Estimated by a model fitted to DFT

Mo(110) on C(111) (diamond structure); estimated r2SCAN+rVV10 (remark: this method failed its lab check); work of separation 3.03 J/m²
hexagonal tungsten mononitride (0001)/hexagonal carbon (0001) stack; estimated r2SCAN+rVV10; work of separation 1.01 J/m²
cubic MgAg (111)/tetragonal lanthanum copper oxyselenide (102) stack; estimated r2SCAN+rVV10 (remark: this method failed a lab check: work of separation); work of separation 1.07 J/m²
perovskite calcium stannate (100)/orthorhombic strontium pyroniobate (010) stack; estimated r2SCAN+rVV10; work of separation 1.19 J/m²
rhombohedral trifluoride-structured aluminum fluoride (01−12) with a barium (110) overlayer; estimated r2SCAN+rVV10 (remark: this method failed a lab check: a work of adhesion's change between two substrates); work of separation 0.92 J/m²
cubic LuMg (100)/cubic LaCd (100) stack; estimated r2SCAN+rVV10; work of separation 2.07 J/m²
rhombohedral LiPb (11-20)/rhombohedral germanium telluride (11-20) stack; estimated r2SCAN+rVV10 (remark: this method failed a lab check: work of separation); work of separation 0.64 J/m²
tetragonal copper indium diselenide (101)/monoclinic tantalum pentoxide (110) stack; estimated r2SCAN+rVV10; work of separation 0.67 J/m²
P63/mmc Er(0001) on P6/mmm HfB2(10-11); estimated r2SCAN+rVV10; work of separation 3.33 J/m²
hexagonal yttrium diboride (10-11)/pyrite-type palladium diantimonide (100) stack; estimated r2SCAN+rVV10; work of separation 1.76 J/m²
fcc silver (110)/bcc sodium (100) stack; estimated r2SCAN+rVV10; work of separation 1.32 J/m²
tetragonal hafnium dihydride (101)/tetragonal RbAgO (110) stack; estimated r2SCAN+rVV10 (remark: this method failed a lab check: work of separation); work of separation 1.39 J/m²